Machine-learning estimates, not calculations

According to ML-HSE06, a N interstitial beside a Cr interstitial in 4H-SiC in P63mc has a fixed-charge binding energy for Cr_i(+2) + N_i(0) → Cr_i–N_i(+2) of 1.67 eV.

At the ML-estimated HSE06 level, iodine at an oxygen site paired with a lithium atom at an interstitial site in α-Al2O3 (remark: shallow levels aren't counted) shows a +3/+2 charge-state transition energy above the VBM of 0.39 eV.

At the ML-estimated r2SCAN level, Re_int^+3 in La2O3 in P-3m1 (hexagonal) shows a migration energy of 1.87 eV.

At the ML-estimated HSE06 level, Sr substituting for Zr next to W in place of one Zr atom in monoclinic ZrO2 shows a binding energy at E_F = the host's own trapped hole's level of 0.07 eV.

At the ML-predicted HSE06 level, Mg on Ga's site next to interstitial Cl in β-Ga2O3 in C2/m (remark: shallow levels aren't counted) shows a CBM-referenced depth of ε(-1/-2) of 0.23 eV.

At the ML-estimated HSE06 level, O on S's site next to Zr on Zn's site in zinc-blende ZnS in F-43m shows a binding energy (positive if they attract) (O_S(0) + Zr_Zn(+2) → O_S–Zr_Zn(+2)) of 0.28 eV.

According to ML-HSE, a pair made of magnesium on the zinc site and a vanadium interstitial in B4 zinc monoxide has a pairing energy ((Mg_{Zn}–vanadium_{i})^{+3} from Mg_{Zn}^{0} + vanadium_{i}^{+3}, positive means attraction) of -0.02 eV.

According to ML-HSE06, the Ba_Hf substitutional defect in the first coordination shell of a single Y atom replacing Si in hafnon, HfSiO4 has a binding energy for all-neutral constituents of 0.85 eV.